Output of a DFT surrogate for known or invented materials:

[ML-DFT-HSE06] Lu2ZnO4 (C2/m), (001) surface, from the bulk band edges: valence band maximum below the vacuum level = 7.18 eV
[ML-DFT-HSE06] Nb2SiO7(1 0 1) surface (P2/c, #13), from the bulk band edges: valence band maximum below the vacuum level = 9.27 eV
[ML-DFT-r2SCAN] PbTeO3 (P21/c), (010) surface, from the bulk band edges: valence band maximum below the vacuum level = 5.75 eV
[ML-DFT-HSE06] CsY2CuS4(1 1 0) surface (Cmcm, #63), from the bulk band edges: valence band maximum below the vacuum level = 4.45 eV
[ML-DFT-HSE06] Ba3NF3(2 1 0) surface (Pm-3m, #221), from the bulk band edges: valence band maximum below the vacuum level = 2.32 eV
[ML-r2SCAN+rVV10] AgCd2InS4(0 0 1) surface (I-42m, #121), from the bulk band edges: valence band maximum below the vacuum level = 5.62 eV
[ML-DFT-r2SCAN] ZrCoH4C6N7(1 0 0) surface (P21, #4), from the bulk band edges: valence band maximum below the vacuum level = 6.63 eV
[ML-DFT-r2SCAN] stephanite (Ag5SbS4), (1 0 0) slab, from the bulk band edges: valence band maximum below the vacuum level = 5.45 eV
[ML-DFT-r2SCAN] ordered InAs0.5P0.5(1 1 0) surface (I-42d, #122), from the bulk band edges: valence band maximum below the vacuum level = 5.22 eV
[ML-DFT-r2SCAN] Hf2SnO5(11-20) surface (R3m, #160), from the bulk band edges: valence band maximum below the vacuum level = 5.11 eV
[ML-DFT-r2SCAN] Cu2O(SeO3)-II(0 1 0) surface, from the bulk band edges: valence band maximum below the vacuum level = 6.08 eV
[ML-DFT-HSE06] Rh2Ag3F9(1 1 0) surface (C2/m, #12), from the bulk band edges: valence band maximum below the vacuum level = 7.46 eV